| Compound | Theory | Remark | n-type Schottky barrier height [eV] |
|---|---|---|---|
| I4/mmm WSi2(110) on R-3m NaLuS2(10-14), fit 2 | ML-r²SCAN+rVV10 with HSE06 band edges | this method failed a lab check | 1.05 |
| cubic Fe(110) on rhombohedral NaYS2(0001) | ML-r²SCAN+rVV10 with HSE06 band edges | this method failed a lab check | 2.35 |
| CsCl-type SmRh(111) on cubic CoAl2O4(110) | ML-r²SCAN+rVV10 with HSE06 band edges | this method failed a lab check; 4f levels left out | 2.57 |
| tetragonal CoSn2(101) on SiO2(001) [I-42d] | ML-r²SCAN+rVV10 with HSE06 band edges | this method failed a lab check | 3.54 |
| cubic YPd3(110) on monoclinic ZnSiO3(100) | ML-r²SCAN+rVV10 with HSE06 band edges | this method failed a lab check | 1.34 |
| CsCl-type PrHg(100) on wurtz-stannite Cu2MgSiS4(110) | ML-r²SCAN+rVV10 with HSE06 band edges | this method failed a lab check; 4f levels left out | 1.01 |
| fcc Cu(110) on corundum-type Mg4Nb2O9(0001) | ML-r²SCAN+rVV10 with HSE06 band edges | this method failed a lab check | 1.44 |
| bcc Cs(110) on orthorhombic Bi2S3(100) | ML-r²SCAN+rVV10 with HSE06 band edges | this method failed a lab check | -0.39 |